Estimated by a model fitted to DFT

Compound  Functional  Remark  Interfacial work of separation [J/m^2]
YPt<sub>2</sub>(110) (Fd-3m)/nickel germanide (101) (Pnma) junction  estimated r2SCAN+rVV10  -  3.19
Co<sub>2</sub>AlSi<sub>2</sub>(11-20) (P-3m1)/silver indium sulfide (110) (I-42d) junction  estimated r2SCAN+rVV10  this method failed a lab check: work of separation  1.38
F-43m AlSb(110) on R-3m RbTbSe2(10-14)  estimated r2SCAN+rVV10  -  0.45
titanium monoselenide (10-10) (P6<sub>3</sub>/mmc)/bismuth trifluoride (010) (Pnma) junction  estimated r2SCAN+rVV10  this method failed a lab check: work of separation  0.9
LaMg<sub>2</sub>(111) (Fd-3m)/Ba<sub>4</sub>Ta<sub>2</sub>O<sub>9</sub>(0001) (P6<sub>3</sub>/m) junction  estimated r2SCAN+rVV10  this method failed a lab check: work of separation  0.99
zirconium disilicide (001) with a gallium(010) overlayer  estimated r2SCAN+rVV10  this method has passed no lab check, and failed one on pairs that react  1.97
barium zinc oxysulfide (010) (Cmcm)/indium arsenide (100) (F-43m) junction  estimated r2SCAN+rVV10  -  0.54
TiTc(111) (Pm-3m)/palladium diarsenide (111) (Pa-3) junction  estimated r2SCAN+rVV10  -  4.7